Estimated by a model fitted to DFT

Formula  Symmetry  Case  Method  Migration barrier [eV]
3C-SiC  -  migration of the As interstitial, q = 0  ML-hybrid DFT (HSE06)  1.74
GaP  -  migration of the N interstitial, q = 0  ML-predicted hybrid DFT (HSE06)  1.34
Al2O3  R-3c  Si migration by the interstitial mechanism, corundum, charge +2  ML-DFT (r2SCAN)  2.45